ML-r2SCAN with HSE06's shift predicts that Zr15.5La9B7.6Hf4O63.9 glass (remark: a learned potential made the glass; this method failed a lab check) has an estimated Tauc gap of 5.35 eV.

ML-r2SCAN with HSE06 band edges predicts that Cl_O in LaVO4 (space group I4_1/amd) (remark: further charges may be stable) has a transition level above valence band (+1/0) of 3.14 eV.

ML-HSEsol gives Ga4SiO4 (space group I-4) a static permittivity of 12.4.

ML-r²SCAN gives Ba3V3Ga3S2O13 (space group P1) a hole mass of 10.0 m_e.

ML-r²SCAN predicts that Pt3Tl2(10-10) surface (space group P6_3/mmc) has a work function of 4.30 eV.

ML-r2SCAN with HSE06 band edges predicts that O_i in MgHf2O5 (space group Cmcm) (in the growth that favours it most) (remark: further charges may be stable) has a formation energy with Fermi level in mid gap of 1.43 eV.

ML-r2SCAN on a learned potential's paths predicts that migration of the iron interstitial in SrFe3Si2Pd (space group Pn-3m) (path: the easiest) has a migration barrier of 0.75 eV.

ML-r²SCAN predicts that a-Al2O3 covered by SnTi, with 4.5 interfacial O atoms per nm² (remark: a learned potential made the glass) has a unrelaxed work of separation of 2.19 J/m².

ML-r2SCAN+rVV10 gives double-layer Mo2AsSe2 (remark: this method failed a lab check) a work of separation of 0.377 J/m².

ML-r²SCAN predicts that Y10Ga6N (space group P-31m) has a plasma frequency of 1.54 eV.

ML-r²SCAN predicts that Si19.2Mg8.4Ta7.3O65.1 glass (remark: a learned potential made the glass) has a formation energy of -2.93 eV/atom.

an ML model of a dielectric-dependent hybrid + spin-orbit coupling predicts that the β-Al1.25In0.25Ga0.5O3/β-Al1.5Ga0.5O3 interface, (001) orientation, at the in-plane lattice constant of β-Al0.75Ga1.25O3 (remark: this method failed a lab check) has a hole barrier from the first layer into the second of 0.14 eV.